Q: What does ML-r²SCAN give for HfCoRhZn [Cmcm, no. 63]?
A: The shear modulus of elasticity is 71 GPa.

Task: estimate the ML-r²SCAN result for GdCuSb(0001) [R3m, no. 160].
Answer: surface energy σ 1.25 J/m²

Q: What does ML-HSE06 give for a native S interstitial (S_i) in ordered TaAg3Te0.125Se3S0.875 [R3m, no. 160] (remark: further charges may be stable)?
A: The (0/−) charge transition level above the VBM is 1.54 eV.

Q: What does ML-r2SCAN+rVV10 with HSE06 band edges give for a N-for-O substitution (N_O) in GeO [Pca2_1, no. 29] (in the growth environment that most promotes this defect) (remark: further charges may be stable)?
A: The ΔHf (EF = E_VBM + Eg/2) is 0.87 eV.

Q: What does ML-r2SCAN+rVV10 with HSE06 band edges give for RuAl (110) in contact with BaO (001) (rock salt structure)?
A: The n-type Schottky barrier height is 1.17 eV.

Task: estimate the ML-HSE06 result for BaAl2Sb2O7(0001) [R32, no. 155] (from the bulk band edges).
Answer: E_vac − E_VBM 5.37 eV

Q: What does ML-r²SCAN give for the interface between Zr3In and BP (001)?
A: The energy per unit interface area is 0.28 J/m².

Task: estimate the ML-HSE06 result for MoSeO5 [R32, no. 155].
Answer: clamped-ion dielectric permittivity ε(∞) 4.01